Surrogate-model predictions

cubic diamond (C), Al on C's site next to interstitial N by ML-predicted HSE06 → complex binding energy, Al_C(-1) + N_i(+1) → Al_C–N_i(0) 2.55 eV
AlN, Hf(Al) diffusing via V(Al) in the -2 charge state, wurtzite by estimated r2SCAN → rate-limiting migration barrier 2.69 eV
β-Si3N4 (space group P63/m), Be_i-Be_i complex by ML-predicted HSE06 → binding energy associated with Be_i(0) + Be_i(+2) → Be_i–Be_i(+2) 1.28 eV
wurtzite GaN, interstitial Ga next to interstitial N by surrogate HSE06 (remark: shallow levels aren't counted) → +2/0 charge-state transition energy above the VBM 2.44 eV
β-Ga2O3, Be on Ga's site next to interstitial Cr by ML-estimated HSE06 → complex binding energy, Be_Ga(-1) + Cr_i(+2) → Be_Ga–Cr_i(+1) 1.69 eV
baddeleyite-type HfO2, one Ta atom in place of a host Hf atom paired with W substituting for Hf at nearest-neighbour distance by surrogate HSE06 → fixed-charge binding energy for Ta_Hf(-1) + W_Hf(-1) → Ta_Hf–W_Hf(-2) 0.01 eV
diamond cubic Si (space group Fd-3m), nearest-neighbour configuration of Se occupying one Si site and an interstitial Fe atom by ML-predicted HSE06 → binding energy (positive if they attract) (Se_Si(+1) + Fe_i(+1) → Se_Si–Fe_i(+2)) 0.16 eV
bixbyite Sc2O3, F_i-Ni_i complex by ML-predicted HSE06 (remark: shallow levels aren't counted) → E_C − ε(+2/+1) 4.65 eV
3C-SiC (space group F-43m), first-neighbour pair formed by one Cu atom in an interstitial position and B on the Si sublattice by ML-predicted HSE06 → binding energy for B_Si(-1) + Cu_i(+1) → B_Si–Cu_i(0) 1.52 eV
zinc-blende ZnSe, mobile interstitial I carrying total charge +3 by estimated HSE06 → migration barrier 1.21 eV
SiO2 (space group P3221), interstitial H diffusion, α-quartz, charge -1 by estimated r2SCAN → long-range migration barrier 0.74 eV
θ-Al2O3, nearest-neighbor pair of a Ta_Al substitution and Mg replacing an Al atom by surrogate HSE06 → pair binding energy at total charge 0 0.65 eV
c-BN, W_B substitutional defect as a nearest neighbour of the Na_B substitutional defect by ML-HSE06 → complex binding energy, Na_B(-2) + W_B(+2) → Na_B–W_B(0) 2.99 eV
hafnon, HfSiO4, nearest-neighbour pair of Lu on the Hf sublattice and Sb at a site normally held by Hf by surrogate HSE06 (remark: shallow levels aren't counted) → ε(0/-2) referenced to the valence band edge 4.55 eV
alpha-quartz GeO2 (space group P3121), V_Ge vacancy next to a Be atom at an interstitial site by surrogate HSE06 → energy gain upon v_Ge(-2) + Be_i(+2) → v_Ge–Be_i(0) 4.85 eV
TaC (space group Fm-3m), Au hopping via vacancies, rock-salt, on Ta's site, paired with a vacancy of Ta by estimated r2SCAN → long-range migration barrier 4.63 eV
zinc-blende SiGe (space group F-43m), nearest-neighbor pair of Sb replacing a Si atom and a Co atom occupying a Ge site, an ordered alloy by surrogate HSE06 → binding energy evaluated at the conduction band's bottom 0.78 eV
TiO2 (space group I41/amd), Ge on interstitial sites in charge state 0, anatase by estimated r2SCAN → migration energy 1.05 eV
fluorite CeO2, C_i-Na_i complex by surrogate HSE06 → binding energy of the +5 complex -0.17 eV
GaAs (space group F-43m), Nb on the Ga site paired with a Ga vacancy in charge state -1, zinc-blende by ML-r2SCAN → diffusion barrier 2.08 eV
zinc-blende CdTe (space group F-43m), Re substituting for Cd with I substituting for Te as its nearest neighbour by surrogate HSE06 → pair binding energy (I_Te(+1) + Re_Cd(0) + e⁻ → I_Te–Re_Cd(0)) 0.34 eV
BAs (space group F-43m), Ti on the B site paired with a B vacancy in the -4 charge state, zinc-blende by estimated r2SCAN → migration barrier 3.61 eV
bulk 2H-MoS2, Cr interstitial paired with a H_i interstitial by ML-estimated HSE06 (remark: shallow levels aren't counted) → transition level below conduction band (+1/0) 0.15 eV
rhombohedral LaAlO3, As_O-Y_La pair by ML-HSE06 → binding energy (positive if they attract) (between neutral defects) 0.23 eV
cubic In2O3, C on In's site next to Zr on In's site by surrogate HSE06 → binding energy associated with C_In(+1) + Zr_In(+1) → C_In–Zr_In(+2) 0.18 eV
CuAu-I ordered InGaAs2, substitutional scandium on the indium sublattice paired with an indium vacancy, an ordered alloy by estimated HSE06 → charge-neutral pair binding energy 0.11 eV
Si2N2O (space group Cmc21), complex of Cu substituting for Si and a vacant O site by surrogate HSE06 (remark: shallow levels aren't counted) → position of the 0/-1 level above the VBM 1.75 eV
SrTiO3, diffusing F interstitials with charge +1, tetragonal by ML-estimated HSE06 → kinetic barrier to long-range diffusion 2.19 eV
hexagonal La2O3, Se on O's site next to interstitial F by ML-HSE06 (remark: shallow levels aren't counted) → +3/+1 thermodynamic level (from VBM) 1.19 eV
CaF2 (space group Fm-3m), Si migration by the vacancy mechanism, fluorite-type, on Ca's site, paired with a vacancy of Ca, charge 0 by ML-predicted r2SCAN → migration barrier 2.12 eV
litharge-type SnO, N substituting for O with an extra Co atom between lattice sites as its nearest neighbour by surrogate HSE06 → complex binding energy with E_F at the valence band's top 0.8 eV
HfZrO4 (space group Pc), complex of C on the Hf site and P in place of one O atom, an ordered alloy by ML-estimated HSE06 → binding energy (positive if they attract) (Fermi level at the conduction band's bottom) 0.96 eV